cubic disodium sulfide (Na2S) [No. 225], C replacing S by ML-r²SCAN with HSE06 band edges (remark: further charges may be stable) => acceptor ionization energy (0/-) 3.13 eV
monoclinic Ag2HgSnTe3S [No. 8], Ge replacing Te by ML-r²SCAN+rVV10 with HSE06 band edges (remark: further charges may be stable) => acceptor ionization energy (0/-) 0.36 eV
tetragonal SrCuTeF [No. 129], La replacing Sr by ML-HSE (remark: further charges may be stable) => acceptor ionization energy (0/-) 2.12 eV
HfSiO4 [I41/amd], La on Hf's site by ML-PBE0 (remark: further charges may be stable) => acceptor ionization energy (0/-) 0.90 eV
PbAu2F8 [P21/c], Tl on Pb's site by ML-DD-RSH-CAM (remark: further charges may be stable) => acceptor ionization energy (0/-) 3.33 eV
Ag2CdSiSe3S [Cm], Li on Cd's site by ML-r²SCAN+rVV10 with HSE06 band edges (remark: further charges may be stable) => acceptor ionization energy (0/-) 0.08 eV
cubic BGO (Bi4Ge3O12) [No. 220], Sn replacing Bi by ML-r²SCAN with HSE06 band edges (remark: further charges may be stable) => acceptor ionization energy (0/-) 2.31 eV
monoclinic SrSn(PO4)2 [No. 15], Li replacing Sr by ML-HSE (remark: further charges may be stable) => acceptor ionization energy (0/-) 0.82 eV
monoclinic AgInTeS [No. 9], In vacancy defect by ML-HSE (remark: further charges may be stable) => acceptor ionization energy (0/-) 0.46 eV
barium tetragermanate-type BaSi4O9 [No. 150], Al replacing Si by ML-r²SCAN with HSE06 band edges (remark: further charges may be stable) => acceptor ionization energy (0/-) 1.62 eV
orthorhombic MgScMoO4 [No. 74], Mg vacancy defect by ML-r²SCAN with HSE06 band edges (remark: further charges may be stable) => acceptor ionization energy (0/-) 0.97 eV
orthorhombic Mg3WN4 [No. 31], Mo replacing W by ML-r²SCAN with HSE06 band edges (remark: further charges may be stable) => acceptor ionization energy (0/-) 4.11 eV
monoclinic FeSbSe [No. 14], F replacing Se by ML-r²SCAN with HSE06 band edges (remark: further charges may be stable) => acceptor ionization energy (0/-) 0.94 eV
monoclinic Ag2HgSnSe3S [No. 8], Ag vacancy defect by ML-HSE (remark: further charges may be stable) => acceptor ionization energy (0/-) 0.05 eV
rhombohedral Bi2MgSe4 [No. 166], Sc replacing Mg by ML-DD-RSH-CAM (remark: further charges may be stable) => acceptor ionization energy (0/-) 1.37 eV
P4H6InN3 [P1], H vacancy by ML-r²SCAN+rVV10 with HSE06 band edges (remark: further charges may be stable) => acceptor ionization energy (0/-) 1.47 eV
monoclinic Ba2ZnSi2O7 [No. 15], Li replacing Zn by ML-HSE (remark: further charges may be stable) => acceptor ionization energy (0/-) 0.84 eV
BN [F-43m], Mg on B's site by ML-DD-RSH-CAM (remark: further charges may be stable) => acceptor ionization energy (0/-) 1.15 eV
tetragonal Mg3AsN [No. 140], N self-interstitial by ML-r²SCAN with HSE06 band edges (remark: further charges may be stable) => acceptor ionization energy (0/-) 1.15 eV
tetragonal AgCd2AlS4 [No. 121], Li replacing Cd by ML-HSE (remark: further charges may be stable) => acceptor ionization energy (0/-) 0.31 eV
hexagonal W3TeSe5 [No. 189], N replacing Se by ML-r²SCAN+rVV10 with HSE06 band edges (remark: further charges may be stable) => acceptor ionization energy (0/-) 0.33 eV
MnSnS3 [Pnma], Sn on Mn's site by ML-r²SCAN+rVV10 with HSE06 band edges (remark: further charges may be stable) => acceptor ionization energy (0/-) 0.60 eV
Zn2TeS [I-42d], Te on Zn's site by ML-DD-RSH-CAM (remark: further charges may be stable) => acceptor ionization energy (0/-) 1.96 eV
tetragonal Ag2BeSnS4 [No. 82], Sb replacing Sn by ML-r²SCAN with HSE06 band edges (remark: further charges may be stable) => acceptor ionization energy (0/-) 1.61 eV
Ge(SeO3)2 [P21/c], Cl on O's site by ML-r²SCAN with HSE06 band edges (remark: further charges may be stable) => acceptor ionization energy (0/-) 4.18 eV
Cu2S [P43212], interstitial H by ML-r²SCAN with HSE06 band edges (remark: further charges may be stable) => acceptor ionization energy (0/-) 1.11 eV
hexagonal Sr4Ta2O9 [No. 176], W replacing Ta by ML-DD-RSH-CAM (remark: further charges may be stable) => acceptor ionization energy (0/-) 6.01 eV
monoclinic strontium selenite (SrSeO3) [No. 11], Li replacing Sr by ML-HSE (remark: further charges may be stable) => acceptor ionization energy (0/-) 0.61 eV
hexagonal gallium(III) nitride (GaN) [No. 186], Fe replacing Ga by ML-HSE (remark: further charges may be stable) => acceptor ionization energy (0/-) 2.81 eV
AlN [Fm-3m], Mg on Al's site by ML-r²SCAN with HSE06 band edges (remark: further charges may be stable) => acceptor ionization energy (0/-) 0.23 eV
orthorhombic Ga2Sn2O5 [No. 66], Sn vacancy defect by ML-DD-RSH-CAM (remark: further charges may be stable) => acceptor ionization energy (0/-) 0.94 eV
orthorhombic NaCa4(BO3)3 [No. 40], O vacancy defect by ML-r²SCAN with HSE06 band edges (remark: further charges may be stable) => acceptor ionization energy (0/-) 5.85 eV